# Machine-learning estimates for real and hypothetical materials (not calculations)

ScAl3N4(010) [Cm] [wurtzite (11-20)]/SiS2(110) [Ibam] heterointerface by ML-r²SCAN+rVV10 with HSE06 band edges → valence offset (film less substrate) 1.17 eV
I4/mmm Ba2ZrS4(001) on P63/mmc MoS2(0001) by ML-r²SCAN+rVV10 with HSE06 band edges → valence offset (film less substrate) 0.38 eV
CaMg2N2(0001) [P-3m1]/MoO3(100) [Pnma] heterointerface by ML-r²SCAN+rVV10 with HSE06 band edges → valence offset (film less substrate) 2.46 eV
Pmc21 InGaN2(110) [wurtzite (10-10)] on Fm-3m Rb2TeCl6(100) by ML-r²SCAN+rVV10 with HSE06 band edges → valence offset (film less substrate) 1.34 eV
Cmc21 HfGeTe4(010) on Fd-3m La2Hf2O7(110) by ML-r²SCAN+rVV10 with HSE06 band edges → valence offset (film less substrate) 2.36 eV
I4/mmm Bi2O2Se(112) on Fddd Ag2SO4(011) by ML-r²SCAN+rVV10 with HSE06 band edges → valence offset (film less substrate) 0.87 eV
P-3m1 La2O3(01-11) on Immm CsO(010) by ML-r²SCAN+rVV10 with HSE06 band edges → valence offset (film less substrate) -1.67 eV
HfSe2(0001) [P-3m1]/Ba2ZnBi2(110) [Ibam] heterointerface by ML-r²SCAN+rVV10 with HSE06 band edges → valence offset (film less substrate) -1.08 eV